crystal & symmetry & method & spin-splitting energy ΔE (VB) [meV] \\
\hline
tellurium(VI) oxide & Cmcm & ML-r²SCAN + SOC & 0.00 \\
TaCuSb6S11 & P3121 & ML-r²SCAN + SOC & 5.28 \\
Nb6I13F & C2221 & ML-r²SCAN + SOC & 3.18 \\
MgGeF4 & C2 & ML-r²SCAN + SOC & 0.19 \\
CaSe7 & P21/c & ML-r²SCAN + SOC & 0.00 \\
Na2TaVAg4S8 & C2 & ML-r²SCAN + SOC & 0.29 \\
MgSb2F8 & C2/m & ML-r²SCAN + SOC & 0.00 \\
Mg3Ga2Ge4O14 & C2 & ML-r²SCAN + SOC & 0.12 \\
Rb2NaAl3F12 & P21/m & ML-r²SCAN + SOC & 0.00 \\
Si12H9ClN4Pt & C2/c & ML-r²SCAN + SOC & 0.00 \\
Y3Ga5S12 & Ia-3d & ML-r²SCAN + SOC & 0.00 \\
BiTiNdO5 & C2/c & ML-r²SCAN + SOC & 0.00 \\
KCe2N3 & Cmcm & ML-r²SCAN + SOC & 0.00 \\
Y3InTe6 & Cmc21 & ML-r²SCAN + SOC & 0.08 \\
Sr2Mn(OH)6 & P21/c & ML-r²SCAN + SOC & 0.00 \\
Rb2SbOF5 & I4mm & ML-r²SCAN + SOC & 0.01 \\
Fr3ICl2 & P-3m1 & ML-r²SCAN + SOC & 0.00 \\
SrAlSeN & Pca21 & ML-r²SCAN + SOC & 0.25 \\
LiCaBO3 & Pbca & ML-r²SCAN + SOC & 0.00 \\
K6O(PO4)Cl & F-43m & ML-r²SCAN + SOC & 0.01 \\
PdW(NH3)4O4 & I41/amd & ML-r²SCAN + SOC & 0.00 \\
Na3AgSe2 & R-3c & ML-r²SCAN + SOC & 0.00 \\
Tl2Hg3PtI5Br7 & Cmc21 & ML-r²SCAN + SOC & 13.50 \\
K2PdS2 & Immm & ML-r²SCAN + SOC & 0.00 \\